Estimates from a network trained on simulations for possibly hypothetical materials (not simulated directly).

Task: estimate the ML-r2SCAN shifted to the HSE06 gap result for Ba2InO3F [P4/nmm].
Answer: ideal PCE at 0.5 μm absorber thickness (direct transitions only) 0.0 %

Q: What does ML-r2SCAN+rVV10 shifted to the HSE06 gap give for K5CuAsH3Cl12 [I4122]?
A: The ideal PCE at 0.5 μm absorber thickness (direct transitions only) is 6.9 %.

Task: estimate the ML-r2SCAN+U shifted to the HSE06 gap result for YUF6 [Fm-3m].
Answer: ideal PCE at 0.5 μm absorber thickness (direct transitions only) 3.8 %

Q: What does ML-r2SCAN+rVV10 shifted to the HSE06 gap give for B15H7N3O2 [P21/m]?
A: The ideal PCE at 0.5 μm absorber thickness (direct transitions only) is 9.2 %.

Task: estimate the ML-r2SCAN shifted to the HSE06 gap result for RaKBP2O8 [P6_3, No. 173].
Answer: ideal PCE at 0.5 μm absorber thickness (direct transitions only) 0.0 %

Q: What does ML-r2SCAN shifted to the HSE06 gap give for Ti8CaBaN12 [P2/c, No. 13]?
A: The ideal PCE at 0.5 μm absorber thickness (direct transitions only) is 21.8 %.

Q: What does ML-r2SCAN+rVV10 shifted to the HSE06 gap give for C14H8Mn2CrN12 [P-1, No. 2]?
A: The ideal PCE at 0.5 μm absorber thickness (direct transitions only) is 0.6 %.

Q: What does ML-r2SCAN+rVV10 shifted to the HSE06 gap give for Ag4U2Cs4Se7S [Pc, No. 7]?
A: The ideal PCE at 0.5 μm absorber thickness (direct transitions only) is 16.7 %.

Task: estimate the ML-r2SCAN shifted to the HSE06 gap result for WMgSeO6 [P312, No. 149].
Answer: ideal PCE at 0.5 μm absorber thickness (direct transitions only) 0.7 %

Q: What does ML-r2SCAN+rVV10 shifted to the HSE06 gap give for Gd3Y2Bi5Te10O5 [P4/nmm]?
A: The ideal PCE at 0.5 μm absorber thickness (direct transitions only) is 16.9 %.

Task: estimate the ML-r2SCAN+rVV10 shifted to the HSE06 gap result for C6H10Br2Cl2CrN8 [P2_1/c, No. 14].
Answer: ideal PCE at 0.5 μm absorber thickness (direct transitions only) 3.0 %

Q: What does ML-r2SCAN+rVV10 shifted to the HSE06 gap give for AcICl2 [Pm, No. 6]?
A: The ideal PCE at 0.5 μm absorber thickness (direct transitions only) is 0.0 %.

Task: estimate the ML-r2SCAN+U shifted to the HSE06 gap result for CaU7Mn7CdO24 [P-1].
Answer: ideal PCE at 0.5 μm absorber thickness (direct transitions only) 19.2 %

Q: What does ML-r2SCAN shifted to the HSE06 gap give for Er3(BO3)S3 [P-1]?
A: The ideal PCE at 0.5 μm absorber thickness (direct transitions only) is 2.2 %.

Q: What does ML-r2SCAN+U+rVV10 shifted to the HSE06 gap give for LuHgMgCl6 [C2, No. 5]?
A: The ideal PCE at 0.5 μm absorber thickness (direct transitions only) is 3.0 %.

Q: What does ML-r2SCAN shifted to the HSE06 gap give for Cu3Fe3C4O16 [P-4, No. 81]?
A: The ideal PCE at 0.5 μm absorber thickness (direct transitions only) is 6.0 %.

Task: estimate the ML-r2SCAN+rVV10 shifted to the HSE06 gap result for Ba4Sr2Ca2MgSb6 [Ibam].
Answer: ideal PCE at 0.5 μm absorber thickness (direct transitions only) 23.9 %

Task: estimate the ML-r2SCAN shifted to the HSE06 gap result for K3Sc(LaO3)2 [P-3m1].
Answer: ideal PCE at 0.5 μm absorber thickness (direct transitions only) 0.0 %

Task: estimate the ML-r2SCAN+U shifted to the HSE06 gap result for Co2ZnPb3(NbO4)6 [R3].
Answer: ideal PCE at 0.5 μm absorber thickness (direct transitions only) 15.0 %

Task: estimate the ML-r2SCAN+rVV10 shifted to the HSE06 gap result for TlKSe [P4/nmm, No. 129].
Answer: ideal PCE at 0.5 μm absorber thickness (direct transitions only) 22.2 %

Task: estimate the ML-r2SCAN+rVV10 shifted to the HSE06 gap result for AsPb3AuSe8 [Cm, No. 8].
Answer: ideal PCE at 0.5 μm absorber thickness (direct transitions only) 16.9 %

Q: What does ML-r2SCAN+rVV10 shifted to the HSE06 gap give for C14H12BrNO [P-1, No. 2]?
A: The ideal PCE at 0.5 μm absorber thickness (direct transitions only) is 0.5 %.

Task: estimate the ML-r2SCAN+U shifted to the HSE06 gap result for Fe7Ge5O18 [P1, No. 1].
Answer: ideal PCE at 0.5 μm absorber thickness (direct transitions only) 12.5 %

Q: What does ML-r2SCAN shifted to the HSE06 gap give for LiMg2NbSiO7 [Pnma]?
A: The ideal PCE at 0.5 μm absorber thickness (direct transitions only) is 0.0 %.